# Machine-learning estimates for possibly hypothetical materials

amorphous Zr70P13Si12Mo5 / ML-r2SCAN (remark: a learned potential made the glass; the modulus is about 15% above a fully relaxed glass's) / elastic modulus 115 GPa
melt-quenched amorphous BaO–SrO (78 mol% BaO, 22 mol% SrO) / ML-r2SCAN+rVV10 (remark: a learned potential made the glass) / elastic modulus 37.7 GPa
a-In<sub>26.8</sub>Zn<sub>9.6</sub>Ga<sub>5.5</sub>O<sub>58.1</sub> / ML-r2SCAN+rVV10 (remark: a learned potential made the glass) / elastic modulus 106 GPa
a-GeSbTeS (atomic ratio Ge:Sb:Te:S = 9:49:17:25) / ML-r2SCAN+rVV10 (remark: a learned potential made the glass) / elastic modulus 25.0 GPa
a-GeTeS (atomic ratio Ge:Te:S = 23:36:41) / ML-r2SCAN+rVV10 (remark: a learned potential made the glass) / elastic modulus 17.5 GPa
a-Si<sub>29.8</sub>Mg<sub>10.5</sub>O<sub>39.5</sub>N<sub>20.3</sub> / ML-r2SCAN+rVV10 (remark: a learned potential made the glass) / elastic modulus 131 GPa
a-Ti<sub>19</sub>Al<sub>11.3</sub>Hf<sub>4.9</sub>O<sub>64.8</sub> / ML-r2SCAN+rVV10 (remark: a learned potential made the glass) / elastic modulus 140 GPa
a-Ga<sub>18.4</sub>Sn<sub>12</sub>In<sub>7.1</sub>O<sub>62.4</sub> / ML-r2SCAN+rVV10 (remark: a learned potential made the glass) / elastic modulus 123 GPa
a-In<sub>25.5</sub>Zn<sub>8.5</sub>Si<sub>6.5</sub>O<sub>59.6</sub> / ML-r2SCAN+rVV10 (remark: a learned potential made the glass) / elastic modulus 99 GPa
a-FeSiN (atomic ratio Fe:Si:N = 16:39:45, density 2.854 g/cm³) / ML-r2SCAN+rVV10 (remark: a learned potential made the glass) / elastic modulus 242 GPa
amorphous Si13S38Se49 / ML-r2SCAN+rVV10 (remark: a learned potential made the glass) / elastic modulus 10.6 GPa
a-Ta<sub>16.3</sub>Si<sub>15</sub>O<sub>64.6</sub>N<sub>4.1</sub> / ML-r2SCAN+rVV10 (remark: a learned potential made the glass) / elastic modulus 81 GPa
GaC metallic glass (atomic ratio Ga:C = 88:12, density 2.475 g/cm³) / ML-r2SCAN+rVV10 (remark: a learned potential made the glass) / elastic modulus 109 GPa
amorphous Al85Mg15 oxynitride with 6% N / ML-r2SCAN+rVV10 (remark: a learned potential made the glass) / elastic modulus 156 GPa
amorphous Si90Hf10 oxynitride with 10% N / ML-r2SCAN+rVV10 (remark: a learned potential made the glass) / elastic modulus 83 GPa
a-In<sub>38.6</sub>Si<sub>1.2</sub>O<sub>60.2</sub> / ML-r2SCAN+rVV10 (remark: a learned potential made the glass) / elastic modulus 107 GPa
amorphous La39Sc34Hf27 oxynitride with 55% N / ML-r2SCAN+rVV10 (remark: a learned potential made the glass) / elastic modulus 106 GPa
amorphous Si70B15P11Ge4 oxide / ML-r2SCAN+rVV10 (remark: a learned potential made the glass) / elastic modulus 55 GPa
hafnium metallic glass (density 3.534 g/cm³) / ML-r2SCAN+rVV10 (remark: a learned potential made the glass) / elastic modulus 192 GPa
a-Si<sub>21.1</sub>P<sub>11.6</sub>Zr<sub>2.5</sub>O<sub>42.1</sub>N<sub>22.7</sub> / ML-r2SCAN+rVV10 (remark: a learned potential made the glass) / elastic modulus 113 GPa
amorphous Al91B9 / ML-r2SCAN (remark: a learned potential made the glass; the modulus is about 15% above a fully relaxed glass's) / elastic modulus 85 GPa
a-SiBN:H (31 at.% Si, 10 at.% B, 10 at.% N and 49 at.% H, density 1.886 g/cm³) / ML-r2SCAN+rVV10 (remark: a learned potential made the glass) / elastic modulus 60 GPa
a-AlSiNO (atomic ratio Al:Si:N:O = 62:10:17:11, density 3.003 g/cm³) / ML-r2SCAN+rVV10 (remark: a learned potential made the glass) / elastic modulus 203 GPa
amorphous Y73Sr27 oxide / ML-r2SCAN+rVV10 (remark: a learned potential made the glass) / elastic modulus 88 GPa
amorphous Ni33Si46Hf21 / ML-r2SCAN (remark: a learned potential made the glass; the modulus is about 15% above a fully relaxed glass's) / elastic modulus 154 GPa
a-Sn<sub>26.3</sub>Mg<sub>5.3</sub>Si<sub>3.5</sub>O<sub>64.9</sub> / ML-r2SCAN+rVV10 (remark: a learned potential made the glass) / elastic modulus 122 GPa
amorphous Ta70Bi18Zn7Al5 oxide / ML-r2SCAN+rVV10 (remark: a learned potential made the glass) / elastic modulus 83 GPa
a-CoNiB (atomic ratio Co:Ni:B = 38:17:45) / ML-r2SCAN (remark: a learned potential made the glass; the modulus is about 15% above a fully relaxed glass's) / elastic modulus 208 GPa
amorphous Zr53Bi24La23 oxide / ML-r2SCAN+rVV10 (remark: a learned potential made the glass) / elastic modulus 91 GPa
a-Ta<sub>24.6</sub>Ti<sub>4.7</sub>O<sub>70.8</sub> / ML-r2SCAN+rVV10 (remark: a learned potential made the glass) / elastic modulus 95 GPa
amorphous Ge39Ga36Se25 / ML-r2SCAN+rVV10 (remark: a learned potential made the glass) / elastic modulus 71 GPa
a-NiSiBP (atomic ratio Ni:Si:B:P = 43:10:12:35) / ML-r2SCAN (remark: a learned potential made the glass; the modulus is about 15% above a fully relaxed glass's) / elastic modulus 117 GPa